According to ML-r2SCAN shifted to the HSE06 gap + SOC, NaCdI3 (space group Cmc21) has a birefringence value (Δn) at λ = 589 nm of 0.039.
According to ML-r2SCAN+rVV10 shifted to the HSE06 gap, KInSe2 (space group C2/c) has a birefringence value (Δn) at λ = 589 nm of 0.101.